Surrogate-model predictions

- rhombohedral RbPrSe₂(101̄4) with a tetragonal SnF₄(001) overlayer: ML-r2SCAN+rVV10 work of separation 0.48 J/m²
- cubic CdSe(111)A with an orthorhombic BaBr₂(001) overlayer: ML-r2SCAN+rVV10 work of separation 0.4 J/m²
- rock-salt InTe(100) with a 1T'-MoTe₂(001) overlayer: ML-r2SCAN+rVV10 work of separation 0.36 J/m²
- rhombohedral Sb(011̄5) with a rhombohedral As(0001) overlayer: ML-r2SCAN+rVV10 work of separation 0.3 J/m²
- Pa-3 RuTe2(100) on Fd-3m C(110): ML-r2SCAN+rVV10 work of separation 1.44 J/m²
- cubic TiC(100) with a cubic Sc₃InN(110) overlayer: ML-r2SCAN+rVV10 work of separation 1.89 J/m²
- hexagonal Zr₅Ge₃(101̄0) with a CsCl-type TbZn(110) overlayer: ML-r2SCAN+rVV10 work of separation 2.74 J/m²
- Ru(0001) deposited on IrO₂(110): ML-r2SCAN+rVV10 (remark: this method has passed no lab check, and failed one on pairs that react) work of separation 2.99 J/m²